Machine-learning estimates, not calculations

1. zinc-blende ZnS (F-43m), interstitial K in the first coordination shell of Cl at a site normally held by S: ML-HSE06 binding energy (positive if they attract) (Cl_S(+1) + K_i(+1) → Cl_S–K_i(+2)) -0.36 eV
2. cubic GaAs, sodium replacing a gallium atom next to tin on the gallium site: estimated HSE06 pair binding energy (Na_Ga(-2) + Sn_Ga(+1) → Na_Ga–Sn_Ga(-1)) 0.56 eV
3. litharge-type SnO, C-on-O substitution in the first coordination shell of Na on the Sn sublattice: ML-HSE06 binding energy, neutral complex from neutral partners 0.49 eV
4. bulk 2H-WS2, hafnium substituting for tungsten paired with a fluorine interstitial: estimated HSE06 binding energy for all-neutral constituents 0.51 eV
5. beta-Ga2O3, substitutional As on the Ga sublattice paired with Zr replacing a Ga atom: surrogate HSE06 binding energy evaluated at the host's own trapped hole's level -0.6 eV
6. sinoite (Si2N2O), interstitial Cl beside Mg on the Si site: ML-estimated HSE06 binding energy, neutral complex from neutral partners 3.08 eV
7. o-HfO2 (Pca21), interstitial O with one P atom in place of a host Hf atom as its nearest neighbour: ML-estimated HSE06 binding energy with the Fermi level at mid-gap 1.28 eV
8. 3C-SiC (F-43m), nearest-neighbour pair of O on the Si sublattice and Na substituting for Si: estimated HSE06 neutral-state association energy 3.34 eV
9. wurtzite AlN (P63mc), Li_Al-N_i pair: surrogate HSE06 binding energy (positive if they attract) (Li_Al(0) + N_i(+2) → Li_Al–N_i(+2)) 3.26 eV
10. zinc-blende CdTe, single Br atom replacing Te with substitutional N on the Te site as its nearest neighbour: ML-HSE06 energy released by the reaction Br_Te(+1) + N_Te(-1) → Br_Te–N_Te(0) 0.38 eV
11. germanium, complex of substitutional Cd on the Ge sublattice and Sb substituting for Ge: surrogate HSE06 neutral-state association energy 1.51 eV
12. BN (F-43m), single Zr atom replacing B and the K_i defect on neighbouring sites: ML-predicted HSE06 binding energy of the neutral pair 2.25 eV
13. silicon, extra Mn atom between lattice sites as a nearest neighbour of Zn occupying one Si site: ML-HSE06 binding energy at E_F = the valence band's top 1.71 eV
14. A-type La2O3, N substituting for O directly beside a single S atom replacing O: ML-HSE06 binding energy of the neutral pair 0.32 eV
15. wurtzite GaN, Cd on Ga's site next to interstitial Mn: ML-estimated HSE06 binding energy (positive if they attract) (Cd_Ga(-1) + Mn_i(+1) → Cd_Ga–Mn_i(0)) 0.95 eV
16. quartz-type GeO2, Ta on Ge's site next to interstitial Cl: estimated HSE06 binding energy of the +2 complex -0.33 eV